Crystal & Method & Remark & ΔV$_{T}$ [V] \\
\hline
(La,Yb)O$_{x}$-inserted amorphous SiO$_{2}$/HfO$_{2}$ (inserted cations: 50% La, 50% Yb) & ML-r2SCAN & a learned potential made the glass; this method failed a lab check; the HfO2 is largely crystalline & -0.468 \\
amorphous SiO2/HfO2 with an oxide layer of Sr & ML-r2SCAN & a learned potential made the glass; this method failed a lab check; the HfO2 is largely crystalline & -1.148 \\
(Pm,Nb)O$_{x}$-inserted amorphous SiO$_{2}$/HfO$_{2}$ (inserted cations: 75% Pm, 25% Nb) & ML-r2SCAN & a learned potential made the glass; this method failed a lab check; the HfO2 is largely crystalline & -0.404 \\
(Pb,Sr)O$_{x}$-inserted amorphous SiO$_{2}$/HfO$_{2}$ (inserted cations: 50% Pb, 50% Sr) & ML-r2SCAN & a learned potential made the glass; this method failed a lab check; the HfO2 is largely crystalline & -1.103 \\